These notes report only estimates from a machine-learned model of what the named methods would give, not calculations or measurements. Some random noise has been added.

At the ML-estimated HSE06 hybrid DFT level, the association energy (neutral defects, energy cost of separating the pair) for the Hf–Mg complex (HfGe–MgGe) in zinc-blende SiGe (F-43m, ordered alloy) is 0.4 eV.
The ML-estimated HSE06 hybrid DFT value of the total binding energy (neutral cluster relative to all its separate neutral parts, positive if bound) for a vacancy with one Zn and three As on neighbouring lattice sites in germanium is 5.5 eV.
The table lists the ML-estimated HSE06 hybrid DFT binding energy (positive if they attract) (between neutral defects) for a Na_i-O_Ge pair in zinc blende Si0.5Ge0.5 (an ordered alloy) as about 1.5 eV.
With exchange and correlation described by ML-estimated HSE06 hybrid DFT, the pairing energy (positive if bound) for neutral pair from neutral constituents for a vacancy of Ge next to Cr on Ge's site in zinc-blende SiGe (F-43m, an ordered alloy) is 1.83 eV.
Our ML-estimated HSE06 hybrid DFT estimate of the E_b (isolated defects minus complex) for neutral pair from neutral constituents for B on Ge's site next to interstitial Ta in diamond-cubic Ge (Fd-3m) is 1.1 eV.
For the S_{Ge}–Cr_{Si} complex in zinc blende Si0.5Ge0.5 (an ordered alloy), we find the ML-estimated HSE06 hybrid DFT association energy for neutral pair from neutral constituents (positive if bound) to be 2.3 eV.
The ML-estimated HSE06 hybrid DFT value of the binding energy (positive if they attract) (between neutral defects) for Co on Si's site next to interstitial N in diamond cubic Si (Fd-3m) is 1.6 eV.
Note that the ML-estimated HSE06 hybrid DFT overall cluster binding energy (all species neutral, positive when more stable than the fully separated parts) for a vacancy with two Al and two Zn on neighbouring lattice sites in diamond cubic Si (Fd-3m) is about 5.58 eV.
For reference, the ML-estimated HSE06 hybrid DFT pairing energy (neutral defects, > 0 is attractive) for the Na–Ni complex (Na_Si–Ni_Si) in zincblende Si0.5Ge0.5 (atomically ordered alloy) is 1.1 eV.
Method: ML-estimated HSE06 hybrid DFT; property: binding energy of the complex for neutral pair from neutral constituents (energy cost of separating the pair); structure: Co on Ge's site next to interstitial Ta in diamond-cubic Ge (Fd-3m); value: about 2.8 eV.
For reference, the ML-estimated HSE06 hybrid DFT association energy (neutral defects, energy released on pairing) for C incorporated on the Si sublattice paired with interstitial S in zinc-blende SiGe (atomically ordered alloy) is 0.5 eV.
Q: What is the ML-estimated HSE06 hybrid DFT overall cluster binding energy (all species neutral, positive when more stable than the fully separated parts) for the BeGe2V cluster in Si? A: about 2.6 eV.
ML-estimated HSE06 hybrid DFT puts the pair binding energy for neutral defects (isolated defects minus complex) for interstitial C next to interstitial O in zinc-blende SiGe (F-43m, an ordered alloy) at 0.1 eV.
Our ML-estimated HSE06 hybrid DFT estimate of the total binding energy (energy released on assembling the neutral cluster from isolated neutral defects) for the SnBe3V complex in Ge is 2.9 eV.
